These calculated values have been blurred a little, so none is exact.

With the approximate r²SCAN functional, the transition level above valence band (-1/-2) for the lanthanum–carbon complex (La<sub>Al</sub>–C<sub>Al</sub>) in sapphire (Al<sub>2</sub>O<sub>3</sub>) works out to 5.13 eV.
The approximate r²SCAN result for the segregation energy (from the interior of AlN) of As in place of N at the interface of AlN on GaN(0001) (0.71×10¹⁴ per cm²) is -1.4 eV.
Note that the approximate r2SCAN+rVV10 with HSE06 band edges electron barrier from the lower sheet into the upper for the 2D heterostructure In2Se3-oct/PdS<sub>2</sub> is about -1.36 eV.
The short answer is that the approximate r²SCAN migration barrier (along [0 1 0]) for Co<sub>i</sub> migration in β-Ga<sub>2</sub>O<sub>3</sub> (C2/m, singly positive, unpaired electrons: 2) is about 0.08 eV.
For Ga_Si at the a-Ti<sub>0.33</sub>Si<sub>0.67</sub>/Si contact (sample 4, plane 1, site 3, neighbours: 1 Ti, 3 Si), we find the approximate r2SCAN (Ansatz, on VASP's structure) shift of the electron barrier to be 0.3 eV.
The approximate r2SCAN+rVV10 with HSE06 band edges functional places the electron barrier from the lower sheet into the upper for the 2D heterostructure ZrNCl/HfSeS at 0.32 eV.
When 1L InSe/RhTe<sub>2</sub> is treated with approximate r2SCAN+rVV10, the unrelaxed work of separation is about 0.03 J/m².
Evaluating the binding energy (positive if they attract) (between neutral defects) for the scandium–aluminum complex (Sc<sub>Ga</sub>–Al<sub>Ga</sub>) in wurtzite GaN with approximate HSE gives about 0.04 eV.
Result for the interface of GaSb with AlGaSb (68.75% Al), pseudomorphic on InAs(001), approximate HSE06+SOC level, hole barrier from the first layer into the second: 0.3 eV.
In the approximate r²SCAN description of Sn replacing Ge or Si at the interface between Si<sub>0.5</sub>Ge<sub>0.5</sub> and the Si(111) substrate (sheet concentration of 1.95×10¹⁴ atoms/cm²) (remark: the alloy is an ordered stand-in), the shift of the band offsets (Si0.5Ge0.5 less Si) is 0.00 eV.
